V4Mn2C5 [R-3m] | ML-r2SCAN | heat of formation -0.40 eV atom⁻¹
YMgPt4Si2 [Amm2] | ML-r2SCAN | heat of formation -1.04 eV atom⁻¹
PdGaSb4 [C2/m] | ML-r²SCAN+rVV10 | heat of formation -0.12 eV atom⁻¹
BaCa11Hg [C2/m] | ML-r²SCAN+rVV10 | heat of formation -0.06 eV atom⁻¹
ScAl3N4 [Cm] | ML-HSE06 | heat of formation -1.49 eV atom⁻¹
LaMgSnBi [Pmmm] | ML-r²SCAN+rVV10 | heat of formation -0.62 eV atom⁻¹
Ti2MnAl5 [P4/mmm] | ML-r2SCAN | heat of formation -0.42 eV atom⁻¹
NaPr2Sr6 [P42/m] | ML-r²SCAN+U | heat of formation 0.04 eV atom⁻¹
RbNa2YI6 [R3] | ML-r²SCAN+rVV10 | heat of formation -1.56 eV atom⁻¹
LiZn2InSb4 [C2/m] | ML-r²SCANh | heat of formation -0.17 eV atom⁻¹
Zr5Bi2N2 [P63/mmc] | ML-r²SCAN+rVV10 | heat of formation -1.05 eV atom⁻¹
Bi8Ru3Ti5O28 [P1] | ML-HSE06 | heat of formation -1.81 eV atom⁻¹